Estimates for ideal, clean interfaces

Task: estimate the estimated r2SCAN+rVV10 result for Pnma Ni2Ge(001) on Pa-3 ZnSe2(110) (remark: this method failed a lab check: work of separation).
Answer: work of separation 2 J/m²

Q: What does estimated r2SCAN+rVV10 give for the I-4 Ni3P(100)/Fm-3m Co2FeAl(100) interface?
A: The work of separation is 3.9 J/m².